Estimated by a model fitted to DFT

Within ML-estimated r2SCAN+rVV10, HgCdTe2(112) [P-4m2] [zincblende (110)] deposited on calcium cyanamide (01-12) [R-3m] is found to have an ideal work of separation (W_sep) of 0.3 J m⁻². Within ML-estimated r2SCAN+rVV10, strontium pyroniobate (010) [Cmc21] deposited on indium antimonide (110) [F-43m] is found to have an ideal work of separation (W_sep) of 0.3 J m⁻². Within ML-estimated r2SCAN+rVV10, dititanium nitride (210) [P42/mnm] deposited on scandium monosulfide (100) [Fm-3m] is found to have an ideal work of separation (W_sep) of 1.8 J m⁻². P21/c Pd7Se2(001) on Pm-3m KMgF3(100) was studied in ML-estimated r2SCAN+rVV10 (remark: this method failed a lab check: work of separation), where its ideal work of separation (W_sep) equals 0.5 J m⁻².